Surrogate-model predictions

{"formula": "Fm-3m ThSe(100) on P6/mmm AlB2(10-12)", "xc": "estimated r2SCAN+rVV10", "work of interfacial separation [J/m2]": 2.46}
{"formula": "Ni₃Sn₄(100) grown on YPd₃(111)", "xc": "estimated r2SCAN+rVV10", "work of interfacial separation [J/m2]": 2.7}
{"formula": "YMg(100) grown on ErMg(100)", "xc": "estimated r2SCAN+rVV10", "work of interfacial separation [J/m2]": 2.55}
{"formula": "Cu(001) on TiO2(100) (rutile structure)", "xc": "estimated r2SCAN+rVV10", "remark": "this method failed a lab check: a work of adhesion's change between two substrates", "work of separation (WoS) [J/m2]": 0.92}
{"formula": "Pm-3n Mo3Ga(111) on P4/mmm FePd(101)", "xc": "estimated r2SCAN+rVV10", "work of interfacial separation [J/m2]": 3.81}
{"formula": "Pd₂Si(101̄0) grown on TaB(010)", "xc": "estimated r2SCAN+rVV10", "work of interfacial separation [J/m2]": 4.44}
{"formula": "Ta₂Si(112) grown on FeNi(101)", "xc": "estimated r2SCAN+rVV10", "work of interfacial separation [J/m2]": 4.37}
{"formula": "Fe(110) grown on Nb₂Se(001)", "xc": "estimated r2SCAN+rVV10", "work of interfacial separation [J/m2]": 2.42}
{"formula": "Au(111) grown on Pt₃Ge₂(100)", "xc": "estimated r2SCAN+rVV10", "work of interfacial separation [J/m2]": 2.63}
{"formula": "VC(110) covered by Bi(0001)", "xc": "estimated r2SCAN+rVV10", "remark": "this method has passed no lab check, and failed one on pairs that react", "work of separation (WoS) [J/m2]": 1.4}
{"formula": "Gd₂BiO₂(001) grown on Ir₃Ge₇(100)", "xc": "estimated r2SCAN+rVV10", "work of interfacial separation [J/m2]": 2.69}
{"formula": "Im-3m Fe(100) on P63/mmc Ti2AlC(0001)", "xc": "estimated r2SCAN+rVV10", "work of interfacial separation [J/m2]": 4.4}